# Neural-network predictions for known or invented materials (not first-principles results)

At the ML-r2SCAN level, Ba4Ta2MoO12 (space group No. 160) (at 300 K) shows a median MFP of heat-carrying phonons of 14.6 nm.
At the ML-r2SCAN level, Ca6N2Te3 (space group No. 167) (at 300 K) shows a median MFP of heat-carrying phonons of 28.5 nm.